Values estimated by a neural network for real and hypothetical materials (not first-principles results).

Calculations on CdCaTi2O6 in Pmc2_1, orthorhombic with ML-r2SCAN yield a ⟨ħω_LO⟩ of 80 meV.
With ML-r2SCAN+rVV10 and r2SCAN, we obtain for CuC$_{3}$PH$_{4}$I in P$\bar{1}$ a ⟨ħω_LO⟩ of 16 meV.
Calculations on In$_{2}$SiO$_{4}$(CO$_{3}$) in P$\bar{1}$ with ML-r2SCAN yield a ⟨ħω_LO⟩ of 60 meV.
With ML-r2SCAN, we obtain for SrAl$_{4}$Sb$_{2}$O$_{12}$ in I4/m a ⟨ħω_LO⟩ of 62 meV.
Calculations on Cs$_{2}$Ca$_{10}$Ge$_{14}$MoO$_{41}$ in P4mm with ML-r2SCAN yield a ⟨ħω_LO⟩ of 62 meV.
Calculations on Li2MoO4 in Fd-3m with ML-r2SCAN yield a ⟨ħω_LO⟩ of 72 meV.
Calculations on Lu8Mg3ZnSe16 in P-3m1 with ML-r2SCAN yield a ⟨ħω_LO⟩ of 26 meV.
Calculations on Sr$_{3}$Ca$_{3}$Zn$_{6}$Sb$_{8}$ in Cc with ML-r2SCAN yield a ⟨ħω_LO⟩ of 19 meV.
With ML-r2SCAN, we obtain for Au$_{3}$Si$_{4}$P$_{4}$H in R3m a ⟨ħω_LO⟩ of 34 meV.
Calculations on Ba$_{3}$Hf$_{2}$O$_{7}$ in P3 with ML-r2SCAN yield a ⟨ħω_LO⟩ of 59 meV.
Calculations on CaAl$_{2}$Te$_{2}$S$_{2}$ in Cccm with ML-r2SCAN yield a ⟨ħω_LO⟩ of 25 meV.
Calculations on CdZn$_{3}$Te$_{4}$ in I$\bar{4}$2m with ML-r2SCAN+rVV10 and r2SCAN yield a ⟨ħω_LO⟩ of 24 meV.
Calculations on Bi2Te2S in P21 with ML-r2SCAN+rVV10 and r2SCAN yield a ⟨ħω_LO⟩ of 18 meV.
With ML-r2SCAN, we obtain for Zn$_{3}$Ta$_{2}$O$_{8}$ in C2/c a ⟨ħω_LO⟩ of 70 meV.
Calculations on Sr$_{2}$CaAs$_{2}$ in Cmc2$_{1}$ with ML-r2SCAN+rVV10 and r2SCAN yield a ⟨ħω_LO⟩ of 23 meV.
Calculations on RbCu2(BO3)Cl2 in R32 with ML-r2SCAN yield a ⟨ħω_LO⟩ of 32 meV.
Calculations on Ca$_{2}$InGaS$_{6}$ in Cm with ML-r2SCAN yield a ⟨ħω_LO⟩ of 30 meV.
With ML-r2SCAN, we obtain for K$_{2}$ZnH$_{4}$ in Pnma a ⟨ħω_LO⟩ of 55 meV.
Calculations on SrLi2O4 in I41/a with ML-r2SCAN yield a ⟨ħω_LO⟩ of 53 meV.
Calculations on Zn2GaSbO6 in R3 with ML-r2SCAN yield a ⟨ħω_LO⟩ of 67 meV.
With ML-r2SCAN, we obtain for CeZr$_{2}$PoO$_{8}$ in P1 a ⟨ħω_LO⟩ of 64 meV.
With ML-r2SCAN, we obtain for Sc3CuSnS7 in P63 a ⟨ħω_LO⟩ of 39 meV.
Calculations on NdOH in R-3m with ML-r2SCAN yield a ⟨ħω_LO⟩ of 84 meV.
With ML-r2SCAN+rVV10 and r2SCAN, we obtain for Rb$_{2}$SeO$_{2}$S$_{2}$ in P2$_{1}$/c a ⟨ħω_LO⟩ of 21 meV.